C₁₄H₁₅IO₄S (P1̄) was studied in ML-r2SCAN+rVV10, where its energy of formation equals -0.20 eV per atom.